| Formula | Symmetry | Method | VB1–VB2 splitting [eV] |
|---|---|---|---|
| SrZn<sub>6</sub>Cu<sub>2</sub>Ru<sub>2</sub>Se<sub>18</sub> | No. 1 | ML-r2SCAN+rVV10 | 0.074 |